Machine-learning estimates, not calculations

Compound  Space group  System  Functional  Result
diamond cubic Si  Fd-3m  Pt–Cr complex (Pt_{Si}–Cr_{Si})  ML-estimated HSE  binding energy Eb (Fermi energy at the conduction band edge, positive = bound) 0.89 eV
wurtzite OZn  P6_3mc  C–In complex (C_{i}–In_{Zn})  ML-predicted HSE  binding energy Eb ((In_{Zn}–C_{i})⁺ formed from In_{Zn}⁺ + C_{i}⁰, positive = bound) 0.1 eV
hexagonal La2O3  P-3m1  Mn–vacancy complex (Mn_{i}–V_{La})  ML-estimated HSE  binding energy Eb ((V_{La}–Mn_{i})³⁺ formed from V_{La}⁻ + Mn_{i}⁴⁺, positive = bound) 3.33 eV
quartz (O2Si)  P3_221  Na–Be complex (Na_{Si}–Be_{Si})  ML-HSE  binding energy Eb (Fermi energy at mid-gap, positive = bound) 0.1 eV
m-O2Zr  -  F–vacancy complex (F_{i}–V_{O})  surrogate HSE  binding energy Eb ((V_{O}–F_{i})⁰ formed from V_{O}⁺ + F_{i}⁻, positive = bound) 1.1 eV
HfO4Zr  Pc  Fe–Fe complex (Fe_{Zr}–Fe_{Hf}), compositionally ordered alloy  ML-estimated HSE  binding energy Eb (neutral pair from neutral constituents, positive = bound) 0.27 eV
monoclinic HfO2  P2_1/c  Cr–Nb complex (Cr_{i}–Nb_{Hf})  ML-predicted HSE  binding energy Eb (Fermi level at the host's own trapped hole's level, positive = bound) -0.59 eV
4H-SiC  P63mc  Pt on C's site next to S on Si's site  ML-estimated HSE  binding energy Eb (neutral pair from neutral constituents, positive = bound) 2.89 eV
beta-Ga2O3  -  Mo–Hf complex (Mo_{Ga}–Hf_{Ga})  ML-HSE  binding energy Eb (Fermi level at the host's own trapped hole's level, positive = bound) -1.81 eV
bixbyite In2O3  Ia-3  Cl on O's site next to interstitial F  ML-predicted HSE  binding energy Eb ((Cl_{O}–F_{i})⁰ formed from Cl_{O}⁺ + F_{i}⁻, positive = bound) 0.69 eV
alpha-Al2O3  R-3c  Sc–Nb complex (Sc_{Al}–Nb_{Al})  surrogate HSE  binding energy Eb (Fermi energy at mid-gap, positive = bound) 0.2 eV
zincblende TeZn  -  Te–As complex (Te_{i}–As_{Te})  ML-estimated HSE  binding energy Eb ((As_{Te}–Te_{i})⁰ formed from As_{Te}⁻ + Te_{i}⁺, positive = bound) 0.77 eV
2H-MoS2  P63/mmc  Ca on Mo's site next to interstitial Na  ML-estimated HSE  binding energy Eb (neutral pair from neutral constituents, positive = bound) 1.86 eV
zincblende GaP  -  Ca–Ca complex (Ca_{Ga}–Ca_{Ga})  estimated HSE  binding energy Eb ((Ca_{Ga}–Ca_{Ga})⁻ formed from Ca_{Ga}⁻ + Ca_{Ga}⁻ + h⁺, positive = bound) -0.1 eV
α-quartz GeO2  P3_121  F–Sr complex (F_{i}–Sr_{Ge})  ML-estimated HSE  binding energy Eb ((Sr_{Ge}–F_{i})⁻ formed from Sr_{Ge}⁰ + F_{i}⁻, positive = bound) 1.74 eV
bixbyite O3Y2  -  Zr–Ti complex (Zr_{Y}–Ti_{Y})  estimated HSE  binding energy Eb (neutral pair from neutral constituents, positive = bound) 0.58 eV